| compound | space group | functional | remark | result |
|---|---|---|---|---|
| amorphous Si₀.₅₉Ba₀.₂₈Mg₀.₁₃O₁.₂₅₇N₀.₂₂₂ | - | ML-r2SCAN with HSE06's shift | a learned potential made the glass; this method failed a lab check | estimated Tauc gap energy ET 5.29 eV |
| Ca₀.₇La₀.₃O₁.₁₅ on top of Si | - | ML-r2SCAN with hybrid band edges | a learned potential made the glass; this method failed a lab check | conduction-edge offset (insulator minus the semiconductor) 1.28 eV |
| P3̄m1 Pr₂O₂Se(011̄1)/P3̄m1 MgCl₂(0001) interface | - | ML-r2SCAN+rVV10 | this method failed a lab check | ideal work of separation (W_sep) 0.27 J/m2 |
| MgTe/In₀.₂₅Al₀.₇₅As₀.₅₆₂₅P₀.₄₃₇₅ interface, pseudomorphic on InP(001) | - | ML-HSE06+SOC | this method failed a lab check | conduction band offset (second layer relative to the first layer) -0.62 eV |
| RbGaS₂ | No. 15 | ML-r²SCAN | - | estimated electronic band gap 3.46 eV |
| K2PaPu2Te6 | C2/m | ML-r2SCAN+rVV10 | - | average electron effective mass 12.4 m0 |
| Rh₂Pt₃ | No. 139 | ML-r²SCAN | - | modulus of rigidity 106 GPa |
| Ti₀.₈Nb₀.₂O₂.₁ on top of 1L-MoTe₂ | - | ML-r2SCAN with hybrid band edges | a learned potential made the glass; this method failed a lab check | conduction-edge offset (insulator minus the semiconductor) -0.17 eV |
| arsenic in aluminum at 900 K | - | ML-r²SCAN | - | GB segregation free energy -0.46 eV |
| Gd₃Ga₂Si₅Ni₆ | No. 12 | ML-r²SCAN | - | free-carrier plasma frequency 3.38 eV |
| Al₂O₃ with a crystalline CaC overlayer | - | ML-r²SCAN | a learned potential made the glass | ideal work of separation with unrelaxed surfaces 2.69 J/m2 |
| SrTi₂Mn₆Ge₆ | No. 139 | ML-r²SCAN | - | B0 76 GPa |